Predictions of a model fitted to DFT (not first-principles results):

compound; space group; theory; CIELAB lightness L*
La3Ni4P4; Immm; ML-DFT (r2SCAN); 71.5
La3SbN; P63/mmc; ML-r²SCAN+rVV10; 60.0
SnZnHf4N2; P-6m2, hexagonal; ML-DFT (r2SCAN); 77.9
Al2Cs; Fd-3m, cubic; ML-DFT (r2SCAN); 79.3
Pu3AsS2; P-3m1, trigonal; ML-DFT (r2SCAN); 62.3
Cr3VB8; Cm, monoclinic; ML-DFT (r2SCAN); 76.9
Ga4Sm3Si2; C2/m, monoclinic; ML-DFT (r2SCAN); 76.7
Ga4CuNi; I4/mcm, tetragonal; ML-DFT (r2SCAN); 81.9
UCoGa5; P4/mmm; ML-DFT (r2SCAN); 78.6
Zn4Au3; P4/mmm, tetragonal; ML-DFT (r2SCAN); 89.3
Y4Ir3Ni; P4/mmm; ML-DFT (r2SCAN); 73.4
CuOsTi4; P4/mmm, tetragonal; ML-DFT (r2SCAN); 80.5